Properties predicted by machine learning (not calculations)

When cadmium (0001)/barium oxide (001) is calculated with ML-r2SCAN+rVV10 (remark: this method failed a lab check), the work of separation is 0.65 J m-2.
We ran ML-r2SCAN+rVV10 with HSE06 band edges on the vanadium disulfide/1L-MoSSe (S side down) junction (remark: this method failed a lab check) and found that its Schottky barrier to the conduction band is 1.11 eV.
When BaMgInGa2 in I-4m2 is calculated with ML-PBEsol+SOC, the resistivity ρ at 300 K is 23.0 micro-ohm cm.
When the (010) surface of W3Sr5O14 in Aea2 is calculated with ML-r2SCAN, the surface energy is 0.75 J m-2.
We ran an ML model of a dielectric-dependent hybrid+SOC on the LaGaxIn1−xO3 (x = 0.75)/KxAg1−xNbO3 (x = 0.5) heterojunction, (001) orientation, at the in-plane lattice constant of SrTiO3 (remark: this method failed a lab check) and found that its valence band offset ΔEv (positive if lower in K0.5Ag0.5NbO3) is -0.56 eV.
When the (10-2) surface of C18H36I20N4 in P-1 is calculated with ML-r2SCAN+rVV10, the surface energy is 0.16 J m-2.
We ran ML-r2SCAN on the (100) surface of Sr3Co2TiO9 in C2 and found that its surface energy is 1.11 J m-2.
We ran ML-r2SCAN+rVV10 on the platinum (111)/1L-SnS2 junction and found that its unrelaxed W_sep is 1.68 J m-2.
We ran ML-HSE06 on MnYBaSe4 in P-1 and found that its estimated electronic band gap is 0.79 eV.
We ran an ML model of a dielectric-dependent hybrid+SOC on KNb0.5Sb0.5O3/LaAl0.5In0.5O3 on SrTiO3(001) (remark: this method failed a lab check) and found that its valence band offset ΔEv (positive if lower in LaAl0.5In0.5O3) is -0.35 eV.
We ran ML-r2SCAN with HSE06 band edges on PdZn on AlN(10-10) (remark: this method failed a lab check) and found that its Schottky barrier to the conduction band is 3.13 eV.
When the (151) surface of OPt4Ni in Cmmm is calculated with ML-RPBE, the RPBE adsorption energy of H is -0.50 eV.
We ran ML-r2SCAN on amorphous Sn64Hf36 oxide (remark: a learned potential made the glass) and found that its zero-frequency dielectric constant is 15.9.
We ran ML-r2SCAN on HfDyF7 in P21 and found that its static relative permittivity is 7.1.
When a single vanadium impurity atom in ruthenium metal (Ru) in P63/mmc is calculated with ML-r2SCAN, the enthalpy of dissolution of the solute from its elemental form is -0.66 eV.
We ran ML-r2SCAN on triniobium aluminide on a-ZrO2 (remark: a learned potential made the glass) and found that its rigid work of separation is 2.69 J m-2.
When the AlAs1−xPx (x = 0.1875)/InxAl1−xAs (x = 0.8125) heterojunction, (001) orientation, at the in-plane lattice constant of GaAs is calculated with ML-HSE06+SOC (remark: this method failed a lab check), the conduction band offset ΔEc (positive if lower in AlAs0.8125P0.1875) is -0.37 eV.
We ran ML-r2SCAN+rVV10 on Al2SiTe in P-4m2 and found that its modulus of rigidity is 32.5 GPa.
When P-3m1 Pr2O2Se(0001) on F-43m AlP(100), fit 2 is calculated with ML-r2SCAN+rVV10 with HSE06 band edges (remark: 4f levels left out), the valence band offset ΔEv (positive if lower in AlP) is -0.56 eV.
When Ba0.5Sr0.5Hf0.25Sn0.75O3/KTaO3 on SrSnO3(001) is calculated with an ML model of a dielectric-dependent hybrid+SOC (remark: this method failed a lab check), the valence band offset ΔEv (positive if lower in KTaO3) is -0.45 eV.
We ran ML-r2SCAN+U on RuMo7Na8S16 in C2/c and found that its B0 is 64 GPa.
When Y2Mn2Te5 in P-4m2 is calculated with ML-r2SCAN, the high-frequency dielectric constant is 8.6.
When AlPtPdNi in I-4m2 is calculated with ML-r2SCAN, the modulus of rigidity is 74 GPa.
We ran ML-r2SCAN with HSE06 band edges on a Li_i center in Pt2BaP3 in P21/c (in the growth limit that most favours this defect) (remark: further charges may be stable) and found that its defect formation enthalpy with the Fermi energy at midgap is 0.55 eV.